PmAl2Ge2 (space group #164) was studied in ML-DFT-r2SCAN, where its second-order elastic constant C12 equals 56 GPa. Fe2Te30Ir5Ru3 (space group #2) was studied in ML-DFT-r2SCAN, where its product of resistivity and electron mean free path along the most favourable axis equals 67.3 ×10⁻¹⁶ Ω m².